1. CsAuCl3(112) [I4/mmm]/CaF2(110) [Fm-3m] heterojunction: ML-r²SCAN+rVV10 with HSE06 band edges valence band step from CaF2 to CsAuCl3 2.65 eV
2. NaMoF6 (space group P-1, #2): ML-r²SCAN+U conduction-band effective mass 21.1 m0
3. CdS1−xTex (x = 0.625)–HgxCd1−xTe (x = 0.5) heterointerface (substrate: CdS0.375Te0.625(001)): ML-HSE06 + spin-orbit coupling (remark: this method failed a lab check) valence band step from Hg0.5Cd0.5Te to CdS0.375Te0.625 -0.56 eV
4. Sr4YBi7O16 (space group Cmmm, #65): ML-r²SCAN+U rigidity modulus 27.8 GPa